Estimated by a model fitted to DFT

According to ML-r2SCAN+rVV10, a FePt (100)/Ge (110) junction (remark: this method failed a lab check: work of separation) has a separation work of 2.82 J m-2.
At the ML-r2SCAN+rVV10 level, an YbHg (100)/WN (0001) junction shows a separation work of 4.75 J m-2.
At the ML-r2SCAN+rVV10 level, the Hf-terminated SrHfO3 (010)–CuAu (101) interface (remark: this method failed a lab check: a work of adhesion's change between two substrates) shows an ideal work of separation (W_sep) of 1.11 J m-2.
At the ML-r2SCAN+rVV10 level, the PbF2 (110)–Pd (001) interface (remark: this method failed a lab check: a work of adhesion's change between two substrates) shows an ideal work of separation (W_sep) of 0.78 J m-2.
At the ML-r2SCAN+rVV10 level, R32 Ni3S2(21-31) on Fm-3m Cu(111) shows a separation work of 1.8 J m-2.
According to ML-r2SCAN+rVV10, a MnAs (10-10)/In (110) junction has a separation work of 1.15 J m-2.
At the ML-r2SCAN+rVV10 level, an YP (100)/LuS (100) junction shows a separation work of 0.82 J m-2.
According to ML-r2SCAN+rVV10, Pbam PbZrO3(001) on F-43m GaSb(100) has a separation work of 1.09 J m-2.
At the ML-r2SCAN+rVV10 level, a ScPt3 (110)/TaSi2 (10-10) junction shows a separation work of 5.05 J m-2.
According to ML-r2SCAN+rVV10, the LaInO3 (001)–Sb (0001) interface (remark: this method failed a lab check: a work of adhesion's change between two substrates) has an ideal work of separation (W_sep) of 0.49 J m-2.
At the ML-r2SCAN+rVV10 level, a SnO2 (110)/AgScSe2 (10-10) junction shows a separation work of 1.73 J m-2.
According to ML-r2SCAN+rVV10, a FeCo (110)/CuAlSe2 (110) junction (remark: this method failed a lab check: work of separation) has a separation work of 1.66 J m-2.
According to ML-r2SCAN+rVV10, Pm-3m LuPd(110) on P21/c MoO2(10-1) has a separation work of 2.8 J m-2.
At the ML-r2SCAN+rVV10 level, a TmAu (111)/TbN (100) junction (remark: this method failed a lab check: work of separation) shows a separation work of 1.89 J m-2.
At the ML-r2SCAN+rVV10 level, P63/mmc TaS2(0001) on Pnma PdGe(111) shows a separation work of 1.14 J m-2.
At the ML-r2SCAN+rVV10 level, a Pd (111)/HfTe2 (0001) junction shows a separation work of 1.27 J m-2.
According to ML-r2SCAN+rVV10, the LiTaO3 (11−20)–Bi (0001) interface (remark: this method failed a lab check: a work of adhesion's change between two substrates) has an ideal work of separation (W_sep) of 0.34 J m-2.
According to ML-r2SCAN+rVV10, P63/mmc Nb2AlC(10-10) on Im-3m Nb(100) has a separation work of 3.24 J m-2.
According to ML-r2SCAN+rVV10, an IrGe (011)/Ba2ZnN2 (110) junction (remark: this method failed a lab check: work of separation) has a separation work of 1.95 J m-2.
At the ML-r2SCAN+rVV10 level, a Tb (10-11)/Be (0001) junction shows a separation work of 2.63 J m-2.
According to ML-r2SCAN+rVV10, a Sn (100)/ScSi (010) junction has a separation work of 1.68 J m-2.
At the ML-r2SCAN+rVV10 level, an Ag (100)/CuAu (101) junction shows a separation work of 2.33 J m-2.
According to ML-r2SCAN+rVV10, a Hf5Ge3 (10-11)/Au (110) junction has a separation work of 3.74 J m-2.
At the ML-r2SCAN+rVV10 level, an In (001)/GaP (100) junction (remark: this method failed a lab check: work of separation) shows a separation work of 1.38 J m-2.